Calculated results with some random noise added

compound, space group, system, theory, migration barrier (within the (0 0 1) plane) [eV]
ZnO, P63mc, "interstitial Co atoms in the +2 charge state, wurtzite, unpaired electrons: 3", approximate HSE06, 1.02